Estimated by a model fitted to DFT

{"compound": "crystalline InGaZnO4, with Ga and Zn ordered in rows", "system": "first-neighbour pair formed by Sc occupying one Zn site and La substituting for Ga", "method": "ML-predicted HSE06", "defect-pair binding energy for La_Ga(0) + Sc_Zn(+1) → La_Ga–Sc_Zn(+1) [eV]": 0.14}
{"compound": "beta-Si3N4", "space_group": "P63/m", "system": "complex of a Ge atom occupying a Si site and P in place of one Si atom", "method": "surrogate HSE06", "charge-conserving binding energy for Ge_Si(0) + P_Si(+1) → Ge_Si–P_Si(+1) [eV]": 0.05}
{"compound": "hexagonal La2O3", "system": "S_O-K_i pair", "method": "estimated HSE06", "reaction energy gain for S_O(+2) + K_i(+1) → S_O–K_i(+3) [eV]": -0.06}
{"compound": "α-Al2O3", "system": "Ca_Al-Li_i complex", "method": "estimated HSE06", "complex binding energy with E_F at mid-gap [eV]": 0.6}
{"compound": "Si2N2O", "space_group": "Cmc21", "system": "Cl on O's site next to interstitial Cr", "method": "ML-estimated HSE06", "E_B (neutral) [eV]": 1.29}
{"compound": "bixbyite In2O3", "system": "nearest-neighbor pair of S in place of one O atom and Mo in place of one In atom", "method": "ML-HSE06", "binding energy (positive if they attract) (Mo_In(+1) + S_O(0) → Mo_In–S_O(+1)) [eV]": 0.27}
{"compound": "wurtzite GaN", "system": "nearest-neighbor pair of an extra, interstitial nitrogen atom and selenium substituting for nitrogen", "method": "ML-predicted HSE06", "binding energy (Fermi level at the conduction band's bottom) [eV]": 0.37}
{"compound": "monoclinic ZrO2", "space_group": "P21/c", "system": "nearest-neighbor pair of an extra, interstitial O atom and Na replacing a Zr atom", "method": "surrogate HSE06", "energy lowering upon pairing, Na_Zr(-1) + O_i(+2) → Na_Zr–O_i(+1) [eV]": 1.73}
{"compound": "germanium", "system": "nearest-neighbour pair of Cu at an interstitial site and an interstitial Cr atom", "method": "ML-HSE06", "binding energy (positive if they attract) (Fermi level at the valence band's top) [eV]": -0.03}
{"compound": "quartz (SiO2)", "space_group": "P3221", "system": "Li_Si-S_O complex", "method": "ML-HSE06", "pair binding energy for a Fermi level at mid-gap [eV]": 3.84}
{"compound": "rutile GeO2", "space_group": "P42/mnm", "system": "nearest-neighbor pair of a H_i interstitial and magnesium on the germanium site", "method": "ML-estimated HSE06", "reaction energy gain for Mg_Ge(-1) + H_i(+1) → Mg_Ge–H_i(0) [eV]": 1}
{"compound": "zinc-blende GaAs", "system": "complex of Se substituting for As and the V_As defect at nearest-neighbour separation", "method": "ML-predicted HSE06", "pair binding energy for a Fermi level at the valence band's top [eV]": -0.18}
{"compound": "rhombohedral LaAlO3", "system": "F on O's site next to Li on Al's site", "method": "ML-predicted HSE06", "binding energy at E_F = mid-gap [eV]": 0.84}
{"compound": "2H-WSe2", "system": "As on W's site next to interstitial H", "method": "estimated HSE06", "binding energy with pair and constituents neutral [eV]": 1.73}
{"compound": "4H-SiC", "space_group": "P63mc", "system": "complex of the O-on-Si substitution and Cl at a site normally held by C at nearest-neighbour separation", "method": "estimated HSE06", "binding energy (attraction positive) for Cl_C(+3) + O_Si(0) → Cl_C–O_Si(+3) [eV]": 2.7}
{"compound": "zinc-blende SiGe", "space_group": "F-43m", "system": "manganese on the silicon site paired with a vacancy on the silicon site, an ordered alloy", "method": "ML-estimated HSE06", "binding energy for all-neutral constituents [eV]": 0.57}
{"compound": "silicon", "system": "Si vacancy and an interstitial Mn atom on neighbouring sites", "method": "surrogate HSE06", "binding energy with the Fermi level at mid-gap [eV]": 2.72}
{"compound": "BN", "space_group": "F-43m", "system": "Nb on the B site paired with Ti in place of one B atom", "method": "ML-predicted HSE06", "stabilization energy of the pair in Nb_B(0) + Ti_B(0) → Nb_B–Ti_B(0) [eV]": 1.35}
{"compound": "rutile SnO2", "system": "complex of a B_Sn substitution and rhenium on the tin site", "method": "surrogate HSE06", "binding energy (positive if they attract) (B_Sn(-1) + Re_Sn(+1) → B_Sn–Re_Sn(0)) [eV]": 0.85}
{"compound": "2H-MoS2", "system": "Ga_Mo-O_S pair", "method": "ML-predicted HSE06", "pair binding energy at total charge -2 [eV]": 0.25}
{"compound": "Hf0.5Zr0.5O2 in hafnia's polar orthorhombic form, with Hf and Zr in alternate (001) planes", "system": "Sc on Zr's site next to Y on Hf's site", "method": "surrogate HSE06", "binding energy with pair and constituents neutral [eV]": 0.85}
{"compound": "beta-Ga2O3", "space_group": "C2/m", "system": "nearest-neighbour pair of one Cl atom in an interstitial position and one Y atom in place of a host Ga atom", "method": "estimated HSE06", "binding energy with the Fermi level at mid-gap [eV]": 0.28}
{"compound": "zinc-blende InP", "system": "Na interstitial adjacent to an empty P lattice site", "method": "ML-predicted HSE06", "binding energy of the neutral pair [eV]": 1.06}
{"compound": "zinc-blende CdTe", "space_group": "F-43m", "system": "vacant Cd site adjacent to K at an interstitial site", "method": "ML-predicted HSE06", "neutral-state association energy [eV]": 1.45}